Estimates for ideal, clean interfaces

surrogate r2SCAN+rVV10 gives the tetragonal VNi₃(101)/cubic cadmium telluride (110) interface (remark: this method failed a lab check: work of separation) an interface separation energy of 2.21 J/m2. surrogate r2SCAN+rVV10 gives the orthorhombic tetraindium tritelluride (010)/cubic carbon(111) interface an interface separation energy of 1.41 J/m2. surrogate r2SCAN+rVV10 gives the hexagonal beryllium(0001)/tetragonal lanthanum copper oxyselenide (102) interface (remark: this method failed a lab check: work of separation) an interface separation energy of 1.16 J/m2. surrogate r2SCAN+rVV10 gives the tetragonal Ti₃Ge(110)/C15 HfMo₂(100) interface an interface separation energy of 3.89 J/m2. surrogate r2SCAN+rVV10 predicts that the tetragonal BaNb₇O₉(001)/hexagonal tungsten carbide (101̄0) interface has an interface separation energy of 2.93 J/m2. surrogate r2SCAN+rVV10 predicts that the B2 HoMg(110)/tetragonal Hf₃Ge(110) interface has an interface separation energy of 2.7 J/m2. surrogate r2SCAN+rVV10 gives the α-V₂C(110)/cubic lanthanum nitride (100) interface (remark: this method failed a lab check: work of separation) an interface separation energy of 2.8 J/m2. surrogate r2SCAN+rVV10 gives the monoclinic scandium tantalate (110)/rhombohedral iridium trifluoride (101̄4) interface an interface separation energy of 2.77 J/m2. surrogate r2SCAN+rVV10 predicts that Pnma HfSi(210) on Fm-3m BaS(100) (remark: this method failed a lab check: work of separation) has an interface separation energy of 0.72 J/m2. surrogate r2SCAN+rVV10 predicts that the tetragonal Zr₉S₂(001)/cubic rubidium calcium fluoride (100) interface (remark: this method failed a lab check: work of separation) has an interface separation energy of 0.93 J/m2. surrogate r2SCAN+rVV10 gives the hexagonal nickel antimonide (101̄0)/rhombohedral sodium yttrium sulfide (0001) interface (remark: this method failed a lab check: work of separation) an interface separation energy of 0.38 J/m2. surrogate r2SCAN+rVV10 predicts that P63/mmc Tc(0001) on R3m MoS2(0001) (remark: this method failed a lab check: work of separation) has an interface separation energy of 1.61 J/m2. surrogate r2SCAN+rVV10 predicts that the cubic HfW₂(111)/hexagonal rhenium(101̄0) interface has an interface separation energy of 6.37 J/m2. surrogate r2SCAN+rVV10 predicts that the cubic ZrRu(110)/tetragonal CuBSe₂(101) interface (remark: this method failed a lab check: work of separation) has an interface separation energy of 2.36 J/m2. surrogate r2SCAN+rVV10 gives the cubic cobalt aluminide (110)/monoclinic titanium monoxide (201) interface an interface separation energy of 2.74 J/m2. surrogate r2SCAN+rVV10 predicts that the L10 NbIr(110)/defect chalcopyrite zinc aluminum telluride (100) interface (remark: this method failed a lab check: work of separation) has an interface separation energy of 1.89 J/m2. surrogate r2SCAN+rVV10 gives the rock-salt terbium monotelluride (100)/cubic YZn(111) interface an interface separation energy of 1.44 J/m2. surrogate r2SCAN+rVV10 predicts that the hexagonal rhenium(101̄0)/orthorhombic distrontium germanide (001) interface (remark: this method failed a lab check: work of separation) has an interface separation energy of 2.27 J/m2. surrogate r2SCAN+rVV10 gives the hexagonal Zr₅Si₃(101̄0)/orthorhombic lanthanum indate (100) interface (remark: this method failed a lab check: work of separation) an interface separation energy of 3.3 J/m2. surrogate r2SCAN+rVV10 gives the tetragonal Ba₂OTe(001)/rhombohedral barium hexafluorostannate (011̄2) interface an interface separation energy of 0.4 J/m2. surrogate r2SCAN+rVV10 gives the tetragonal dizirconium silicide (001)/hexagonal tungsten disulfide (0001) interface (remark: this method failed a lab check: work of separation) an interface separation energy of 1.74 J/m2. surrogate r2SCAN+rVV10 predicts that the L12 NbRh₃(110)/C15 LuIr₂(110) interface has an interface separation energy of 5.57 J/m2. surrogate r2SCAN+rVV10 predicts that the cubic LuMg(100)/tetragonal lanthanum oxytelluride (102) interface (remark: this method failed a lab check: work of separation) has an interface separation energy of 1.48 J/m2. surrogate r2SCAN+rVV10 gives the cubic lanthanum(111)/hexagonal CaIn₂P₂(0001) interface (remark: this method failed a lab check: work of separation) an interface separation energy of 2.37 J/m2.